Machine-learning estimates for possibly hypothetical materials:

According to ML-r2SCAN with hybrid band edges, Si0.9Er0.1S1.95/4H-SiC (remark: a learned potential made the glass; this method failed a lab check; 4f levels left out) has an electron barrier height of 1.6 eV. According to ML-RPBE, the (010) surface of Ta3PbN [Cmcm] has a RPBE-calculated adsorption energy E_ads for OH of -0.1 eV. According to ML-r2SCAN meta-GGA, HgPdBr3F [P-1] has a hole effective mass m_p* of 2.5 m₀. At the ML-r2SCAN+rVV10 with HSE06 band edges level, a lutetium tantalate (010)/cubic germanium telluride (100) stack, lattice match 2 shows a valence-band offset (LuTaO4 minus GeTe) of -4.4 eV. At the ML-RPBE level, the VFe7Co4 (110) surface [Fm-3m] shows a DFT-RPBE adsorption energy E_ads of H of -0.6 eV. At the ML-r2SCAN meta-GGA level, the La8RhPt5 (100) surface [I-4] shows an E_surf of 0.9 J/m^2. According to ML-r2SCAN meta-GGA, KBeSb [P63mc] has a clamped-ion dielectric permittivity ε(∞) of 7.7. At the ML-r2SCAN+rVV10 level, monolayer tungsten disulfide on a nickel disilicide (110) electrode shows an unrelaxed interfacial cleavage energy of 0.4 J/m^2. At the ML-r2SCAN meta-GGA level, Hf7Ta2C6Te3 [P63/mcm] shows a bulk modulus K of 160 GPa. At the ML-r2SCAN with HSE06's shift level, amorphous Ta15.1Pb10.3Si8.9O65.8 (remark: a learned potential made the glass; this method failed a lab check) shows a predicted Tauc gap energy E_T of 4.4 eV. According to ML-evGW0, ScOI [C2/m] has a predicted band gap of 4.2 eV. At the ML-r2SCAN+U level, Cu2RhO2(SeO4) [C2/c] shows a predicted band gap of 0.0 eV.